ML estimates for possibly hypothetical materials (not first-principles results).

With ML-r2SCAN+rVV10, we obtain for amorphous Ta77P15B8 oxynitride with 24% N (remark: a learned potential made the glass) a Young's modulus of 105 GPa.
With ML-r2SCAN+rVV10, we obtain for a-Ge46As14Se40 (at.%) (remark: a learned potential made the glass) a Young's modulus of 33.9 GPa.
With ML-r2SCAN+rVV10, we obtain for amorphous H68Al16Y16 oxide (remark: a learned potential made the glass) a Young's modulus of 77 GPa.
With ML-r2SCAN meta-GGA, we obtain for amorphous W53Co47 (remark: a learned potential made the glass; the modulus is about 15% above a fully relaxed glass's) a Young's modulus of 204 GPa.
Calculations on Fe84W11Nb5 metallic glass (at.%) with ML-r2SCAN meta-GGA (remark: a learned potential made the glass; the modulus is about 15% above a fully relaxed glass's) yield a Young's modulus of 153 GPa.
With ML-r2SCAN+rVV10, we obtain for a-(SiO2)0.746(CaO)0.218(Al2O3)0.036 (remark: a learned potential made the glass) a Young's modulus of 68 GPa.
Calculations on a-Si37Te13Se50 (at.%) with ML-r2SCAN+rVV10 (remark: a learned potential made the glass) yield a Young's modulus of 15.7 GPa.
With ML-r2SCAN+rVV10, we obtain for a-Sc24Sb57Te19 (at.%) (remark: a learned potential made the glass) a Young's modulus of 39.2 GPa.
Calculations on amorphous Cu74Co17La6W3 with ML-r2SCAN meta-GGA (remark: a learned potential made the glass; the modulus is about 15% above a fully relaxed glass's) yield a Young's modulus of 86 GPa.
Calculations on amorphous Ge70W16Ti9Bi5 oxide with ML-r2SCAN+rVV10 (remark: a learned potential made the glass) yield a Young's modulus of 41.3 GPa.
With ML-r2SCAN+rVV10, we obtain for amorphous W21Zr79 (remark: a learned potential made the glass) a Young's modulus of 76 GPa.
With ML-r2SCAN+rVV10, we obtain for a-(La2O3)0.59(Y2O3)0.39(Ta2O5)0.02 (remark: a learned potential made the glass) a Young's modulus of 87 GPa.
Calculations on a-Sb21Te73Se6 (at.%) with ML-r2SCAN+rVV10 (remark: a learned potential made the glass) yield a Young's modulus of 20.4 GPa.
Calculations on amorphous W44Ta51Fe5 with ML-r2SCAN meta-GGA (remark: a learned potential made the glass; the modulus is about 15% above a fully relaxed glass's) yield a Young's modulus of 172 GPa.
Calculations on amorphous Ir44Zr24Hf20Ti12 oxide with ML-r2SCAN+rVV10 (remark: a learned potential made the glass) yield a Young's modulus of 111 GPa.
With ML-r2SCAN+rVV10, we obtain for a-Hf0.44Sc0.3Zr0.26O1.56N0.19 (remark: a learned potential made the glass) a Young's modulus of 146 GPa.
With ML-r2SCAN+rVV10, we obtain for amorphous Si37Sr36Al27 oxide (remark: a learned potential made the glass) a Young's modulus of 70 GPa.
With ML-r2SCAN meta-GGA, we obtain for V80Hf10B10 metallic glass (remark: a learned potential made the glass; the modulus is about 15% above a fully relaxed glass's) a Young's modulus of 127 GPa.
With ML-r2SCAN+rVV10, we obtain for a-(Ta2O5)0.504(SiO2)0.361(ZrO2)0.135 (remark: a learned potential made the glass) a Young's modulus of 85 GPa.
Calculations on a-Ni7Si66O27 (at.%, 2.505 g/cm3) with ML-r2SCAN+rVV10 (remark: a learned potential made the glass) yield a Young's modulus of 121 GPa.
With ML-r2SCAN+rVV10, we obtain for a-(In2O3)0.25(MgO)0.512(WO3)0.237 (remark: a learned potential made the glass) a Young's modulus of 98 GPa.
Calculations on amorphous Co61Hf39 with ML-r2SCAN meta-GGA (remark: a learned potential made the glass; the modulus is about 15% above a fully relaxed glass's) yield a Young's modulus of 124 GPa.
With ML-r2SCAN+rVV10, we obtain for a-(SiO2)0.53(MgO)0.4(HfO2)0.07 (remark: a learned potential made the glass) a Young's modulus of 95 GPa.
With ML-r2SCAN+rVV10, we obtain for a-Hf0.64Zr0.16La0.12Sc0.08O0.3N1.07 (remark: a learned potential made the glass) a Young's modulus of 146 GPa.